Machine-learning estimates (not calculations).

formula & space group & method & static permittivity \\
\hline
rock-salt RaO & - & ML-r²SCAN0 & 44.6 \\
monoclinic terbium indium sulfide (TbInS$_3$) & Pm, #6 & ML-r²SCAN and r²SCAN+rVV10 & 15.0 \\